Estimates for ideal, clean interfaces

Im-3m W (100)/P42/mnm IrO2 (100) by estimated r2SCAN+rVV10 → interfacial work of separation 5.4 J/m²
Fm-3m PbSe(100) on R-3 CaSnF6(11-20) by estimated r2SCAN+rVV10 → interfacial work of separation 0.43 J/m²
Pmc21 AlGaN2 (100) [wurtzite (11-20)]/P63/mmc K3P (10-10) by estimated r2SCAN+rVV10 → interfacial work of separation 0.77 J/m²
Fm-3m SrCl2 (110)/Pm-3m Ca3PN (110) by estimated r2SCAN+rVV10 → interfacial work of separation 0.77 J/m²